Output of a DFT surrogate:

Na2MgGeO4 (space group R32) | ML-DFT (r2SCAN) | mean lattice thermal conductivity with one isotope of each element at 300 K by the Boltzmann equation in r2SCAN: 4 W/(m K)
BaHgSe2 (space group #14), temp. 300 K | ML-r2SCAN+rVV10 | isotopically pure lattice thermal conductivity: 0.6 W/(m K)